Machine-learning estimates

Q: What does ML-r2SCAN+rVV10 give for the tetragonal Sr2Nb5O9(001)/tetragonal NbP(103) interface (remark: this method failed a lab check)?
A: The ideal work of separation (W_sep) is 1.50 J/m2.

Task: estimate the ML-r2SCAN+rVV10 result for the trigonal SnSe2(0001)/rhombohedral AgScO2(0001) interface (remark: this method failed a lab check).
Answer: ideal work of separation (W_sep) 1.02 J/m2

Task: estimate the ML-r2SCAN+rVV10 result for the triclinic Mg2V2O7(001)/orthorhombic GeSe(100) interface (remark: this method failed a lab check).
Answer: ideal work of separation (W_sep) 0.28 J/m2

Q: What does ML-r2SCAN+rVV10 give for the tetragonal Nb3B2(111)/hexagonal InGaO3(10-12) interface (remark: this method failed a lab check)?
A: The ideal work of separation (W_sep) is 3.16 J/m2.

Q: What does ML-r2SCAN+rVV10 give for the cubic CuCl(110)/cubic SrTiO3(100) interface, lattice match 4 (remark: this method failed a lab check)?
A: The ideal work of separation (W_sep) is 0.61 J/m2.

Task: estimate the ML-r2SCAN+rVV10 result for the tetragonal MgF2(101)/monoclinic Ni5Ge3(001) interface (remark: this method failed a lab check).
Answer: ideal work of separation (W_sep) 0.67 J/m2

Q: What does ML-r2SCAN+rVV10 give for Fm-3m SrS(100) on F-43m TmNiSb(110), fit 2 (remark: this method failed a lab check)?
A: The ideal work of separation (W_sep) is 0.83 J/m2.

Task: estimate the ML-r2SCAN+rVV10 result for the body-centered cubic Li(111)/orthorhombic TiSi(001) interface (remark: this method failed a lab check).
Answer: ideal work of separation (W_sep) 1.89 J/m2

Task: estimate the ML-r2SCAN+rVV10 result for the tetragonal CuInSe2(110)/cubic Ca3BiN(110) interface (remark: this method failed a lab check).
Answer: ideal work of separation (W_sep) 1.00 J/m2

Q: What does ML-r2SCAN+rVV10 give for the orthorhombic Ir2Si(001)/body-centered tetragonal Pa(110) interface (remark: this method failed a lab check)?
A: The ideal work of separation (W_sep) is 4.86 J/m2.

Task: estimate the ML-r2SCAN+rVV10 result for Pca21 Bi2MoO6(110) on Fm-3m CoSi2(111) (remark: this method failed a lab check).
Answer: ideal work of separation (W_sep) 1.30 J/m2

Task: estimate the ML-r2SCAN+rVV10 result for Pnma YF3(010) on Fm-3m ScSe(100) (remark: this method failed a lab check).
Answer: ideal work of separation (W_sep) 0.66 J/m2

Task: estimate the ML-r2SCAN+rVV10 result for Pmmn Cu3Sn(021) on Fm-3m CaF2(110) (remark: this method failed a lab check).
Answer: ideal work of separation (W_sep) 0.46 J/m2

Task: estimate the ML-r2SCAN+rVV10 result for Fm-3m Au(111) on F-43m CuI(100) (remark: this method failed a lab check).
Answer: ideal work of separation (W_sep) 0.86 J/m2

Task: estimate the ML-r2SCAN+rVV10 result for the hexagonal Cr2AlC(0001)/cubic ScB12(100) interface (remark: this method failed a lab check).
Answer: ideal work of separation (W_sep) 5.06 J/m2

Task: estimate the ML-r2SCAN+rVV10 result for I4/mmm In(110) on Fm-3m CeO2(111) (remark: this method failed a lab check).
Answer: ideal work of separation (W_sep) 0.86 J/m2